Estimated by a model fitted to DFT

monoclinic ZrO2, In on Zr's site next to interstitial Be / ML-estimated HSE06 (remark: shallow levels aren't counted) / energy of the +1/-1 transition below the conduction band bottom: 0.69 eV
wurtzite BeO (P63mc), S substituting for O and the Na interstitial side by side / estimated HSE06 (remark: shallow levels aren't counted) / energy of the +3/+2 transition below the conduction band bottom: 9.24 eV
monoclinic HfO2 (P21/c), nearest-neighbour pair of an empty Hf lattice site and the Y_Hf substitutional defect / ML-HSE06 (remark: shallow levels aren't counted) / depth of the -3/-5 level below the CBM: 3.27 eV
4H-SiC (#186), vanadium dopant on a Si site adjacent to a Ti dopant on a Si site / estimated HSE06 hybrid DFT (remark: shallow levels aren't counted) / (+/0) defect level below the bottom of the conduction band: 2.08 eV